Surrogate-model predictions

c-In2O3, beryllium-nickel pair (Be(In)–Ni(i)) by ML-predicted HSE06 → pair binding energy for neutral pair from neutral constituents (positive if bound) 2.72 eV
wurtzite AlN (P63mc), migration of the silver interstitial, 2+ charge state by ML-predicted r2SCAN → migration barrier 1 eV
diamond cubic Si (Fd-3m), interstitial N next to interstitial Ni by ML-predicted HSE06 (remark: shallow levels aren't counted) → ε(1−/0) − Ev 0.76 eV
monoclinic HfO2 (P21/c), sodium-copper pair (Na(Hf)–Cu(i)) by surrogate HSE06 → pair binding energy for (Na(Hf)-Cu(i))^{0} formed from Na(Hf)^{2-} + Cu(i)^{2+} (positive if bound) 2.37 eV
ZrHfO4 (Pc), lanthanum-copper pair (La(Hf)–Cu(i)), modeled as an ordered alloy by ML-predicted HSE06 (remark: shallow levels aren't counted) → ε(3−/2−) − Ev 5.56 eV
zinc-blende GaAs (F-43m), cobalt-lithium pair (Co(i)–Li(i)) by surrogate HSE06 (remark: shallow levels aren't counted) → Ec − ε(0/2+) 0.09 eV
cubic diamond (C), beryllium-nickel pair (Be(C)–Ni(i)) by estimated HSE06 → pair binding energy for (Be(C)-Ni(i))^{1+} formed from Be(C)^{0} + Ni(i)^{1+} (positive if bound) 3.6 eV
HfSiO4 (I41/amd), manganese-vacancy pair (MnHf–VHf) by estimated HSE06 (remark: shallow levels aren't counted) → ε(2−/1−) − Ev 1.84 eV
zinc-blende BN, niobium-vacancy pair (NbB–VN) by ML-HSE06 → pair binding energy for (Nb(B)-V(N))^{3+} formed from Nb(B)^{2+} + V(N)^{1+} (positive if bound) 0.59 eV
α-quartz SiO2, zinc-oxygen pair (Zn(Si)–O(i)) by ML-estimated HSE06 → pair binding energy for (Zn(Si)-O(i))^{0} formed from Zn(Si)^{0} + O(i)^{0} (positive if bound) 2.23 eV
4H-SiC, tellurium-cobalt pair (Te(C)–Co(i)) by ML-predicted HSE06 → pair binding energy for neutral pair from neutral constituents (positive if bound) 0.62 eV
cubic Sc2O3, sulfur-sulfur pair (SO–SO) by ML-HSE06 → pair binding energy for neutral pair from neutral constituents (positive if bound) 0.29 eV
ZnS (F-43m), W migration by the interstitial mechanism, zinc-blende, charge +1 by ML-predicted r2SCAN → migration barrier 1.08 eV
rock-salt TiC (Fm-3m), vacancy-assisted diffusion of substitutional lutetium on carbon sites by ML-r2SCAN → migration barrier 5.34 eV
C-type Y2O3, boron-oxygen pair (B(Y)–O(i)) by ML-HSE06 (remark: shallow levels aren't counted) → ε(2−/0) − Ev 2.1 eV
β-Si3N4 (P63/m), migration of the germanium interstitial, 2- charge state by estimated HSE06 → migration barrier 0.37 eV